Q: What does ML-HSE06 give for the YBO3(10-11) surface (#167) (from the bulk band edges)?
A: The ionisation energy is 7.5 eV.